At the ML-DFT-r2SCAN level, the (001) surface of CaClF5 in P-1 shows an ionization energy of 8.47 eV.
According to ML-DFT-r2SCAN, the (11-2) face of monoclinic HfPo7O16 in C2/c, #15 has an ionization energy of 5.75 eV.